These notes report only estimates from a machine-learned model of what the named methods would give, not calculations or measurements. Some random noise has been added.

Using ML-r²SCAN, we find that the relaxed adhesion energy (work per area to split the interface, minimized over which surface keeps the impurity) for a film of NiAl(110) on VSi-terminated V3Si(001) (A15 structure) with 9.2 atoms/nm² of boron at the interface (remark: not checked against measurements) is 3.3 J m-2.
Within the ML-HSE approximation, the binding energy (positive if they attract) (between neutral defects) for Ru on Si's site next to interstitial H in zinc-blende SiGe (F-43m, an ordered alloy) takes the value about 1.9 eV.
The ML-HSE value of the attachment energy (one extra neutral interstitial joining a neutral cluster, positive if bound) for the complex formed when interstitial nitrogen joins a cluster of one Sb substituted next to a vacancy in diamond cubic Si (Fd-3m) is 3.9 eV.
With the ML-HSE functional, the complex binding energy for neutral defects (> 0 is attractive) for the Vac_In-B_i complex in InGaZnO4 (P2/m, No. 10, an ordered alloy) works out to 6.6 eV.
Within the ML-HSE approximation, the vacancy-dopant cluster binding energy (amount by which the neutral cluster lies below all its isolated neutral parts) for a monovacancy with one Se and one Sb substituted in its first shell in Si takes the value about 4.6 eV.
The full dissociation energy (cost of separating the cluster into a vacancy and individual dopants, all neutral) for a vacant site bordered by two In and one P in substitutional positions in silicon, according to ML-HSE, is about 4.99 eV.
In the ML-HSE description of an Au–Mn defect pair (AuGa–MnGa) in zinc-blende gallium(III) phosphide (F4̄3m), the binding energy (positive if they attract) (between neutral defects) is 0.58 eV.
The ML-r²SCAN functional places the segregation energy (best interface site versus semiconductor bulk, negative values favour pile-up) for beryllium substituting for Si at an interface site in the Pt7Cu/Si(110) stack (remark: an idealized interface) at -1.9 eV.
For a system consisting of SrMoO4(112) (scheelite structure) covered first with 5.6 atoms of boron per square nanometre and then with Pt(001) (remark: this method failed a lab check: a work of adhesion's change between two substrates), the ML-r2SCAN+rVV10 film-substrate work of separation (including relaxation, with the impurity remaining on the surface where it is more stable) is about 0.7 J m-2.
The ML-r²SCAN segregation energy per atom (most stable interface position minus a position inside the semiconductor) for ruthenium at an interstitial site at the buried interface of TiN-covered Si(100) (remark: an idealized interface) is -1.98 eV.
Estimated total association energy (energy released when the vacancy and all dopants come together, all species neutral) for a single Zn2SV defect in diamond-cubic Ge (Fd-3m) (ML-HSE): 4.5 eV.
The interface segregation energy (lowest-energy interface site minus semiconductor bulk site) that ML-r²SCAN assigns to the TaIr3/Si(100) interface with indium substituting for Si (remark: an idealized interface) is -1.1 eV.
Next is a layer of TiN(001) on a substrate of Ru-terminated RuSi(111) (caesium chloride structure) with 11.6 chlorine atoms per square nanometre sandwiched between them (remark: not checked against measurements), where ML-r²SCAN puts the work of separation after relaxation at about 1.0 J m-2.
The ML-r2SCAN+rVV10 result for the work of adhesion (energy per area to part the interface into relaxed surfaces, leaving the impurity where the energy is lower) of the Pd(001)/C-terminated WC(0001) (tungsten carbide structure) interface after the addition of 6.8e14 fluorine atoms per square centimetre (remark: this method has passed no lab check, and failed one on pairs that react) is about 1.7 J m-2.
For a pair made of Ga at the Ge position and Na at the Si position (Ga(Ge)–Na(Si)) in zinc-blende SiGe (an ordered alloy), the ML-HSE binding energy for neutral pair from neutral constituents (positive if bound) is about 1.1 eV.
In ML-HSE, the interstitial trapping energy associated with one ruthenium atom in an interstitial position bound to a vacancy with one As on neighbouring lattice sites in diamond-cubic Ge (Fd-3m) (remark: all defects neutral) is 3.7 eV.
We consider the Pt(001)-on-LiTaO3(10-10) (lithium niobate structure) interface carrying 1.3e15 sulfur atoms per square centimetre (remark: not checked against measurements), for which the ML-r²SCAN interfacial work of separation is about 0.0 J m-2.
ML-r²SCAN puts the dopant segregation energy for the Mo/Si(100) heterointerface hosting one molybdenum atom in an interstitial position (remark: an idealized interface) at -2.6 eV.
